β-Al1.5Ga0.5O3/β-Al1.25Ga0.75O3 heterojunction, coherently strained to (−201)-oriented β-Al0.25Ga1.75O3 by an ML model of a dielectric-dependent hybrid + SOC (remark: this method failed a lab check) → electron barrier from the first layer into the second -0.19 eV
LaAl0.5Y0.5O3/Ba0.5Ca0.5SnO3 heterojunction, coherently strained to (001)-oriented Ba0.5Sr0.5TiO3 by an ML model of a dielectric-dependent hybrid + SOC (remark: this method failed a lab check) → electron barrier from the first layer into the second -3.27 eV
β-Al1.5In0.5O3/β-Al1.25In0.25Ga0.5O3 heterojunction, coherently strained to (010)-oriented β-AlIn0.5Ga0.5O3 by an ML model of a dielectric-dependent hybrid + SOC (remark: this method failed a lab check) → electron barrier from the first layer into the second -0.09 eV
KNb0.5Sb0.5O3/YScO3 heterojunction, coherently strained to (001)-oriented LaGaO3 by an ML model of a dielectric-dependent hybrid + SOC (remark: this method failed a lab check) → electron barrier from the first layer into the second 2.35 eV
β-Al1.5Ga0.5O3/β-Al0.25In0.5Ga1.25O3 heterojunction, coherently strained to (−201)-oriented β-Ga2O3 by an ML model of a dielectric-dependent hybrid + SOC (remark: this method failed a lab check) → electron barrier from the first layer into the second -1.27 eV
PbTiO3/La0.5Bi0.5Al0.25Sc0.75O3 heterojunction, coherently strained to (001)-oriented KTaO3 by an ML model of a dielectric-dependent hybrid + SOC (remark: this method failed a lab check) → electron barrier from the first layer into the second 1.15 eV
β-Al0.5Ga1.5O3/β-Al1.25In0.5Ga0.25O3 heterojunction, coherently strained to (010)-oriented β-AlIn0.25Ga0.75O3 by an ML model of a dielectric-dependent hybrid + SOC (remark: this method failed a lab check) → electron barrier from the first layer into the second -0.12 eV
SrSn0.25Ti0.75O3/AgTaO3 heterojunction, coherently strained to (001)-oriented BiScO3 by an ML model of a dielectric-dependent hybrid + SOC (remark: this method failed a lab check) → electron barrier from the first layer into the second 0.07 eV